Surrogate-model predictions

| Crystal | Theory | Remark | W_sep [J/m^2] |
|---|---|---|---|
| Ir4Si5 (001) on an Ac2O3 (01-11) substrate | surrogate r²SCAN+rVV10 | this method failed a lab check: work of separation | 1.47 |
| ThSiO4 (110) on a LaP (100) substrate | surrogate r²SCAN+rVV10 | - | 0.76 |
| Pd (110) on a GdScO3 (110) substrate | surrogate r²SCAN+rVV10 | this method failed a lab check: work of separation | 1.55 |
| Pnma BaBr2(100) on Pnma YF3(010) | surrogate r²SCAN+rVV10 | - | 0.32 |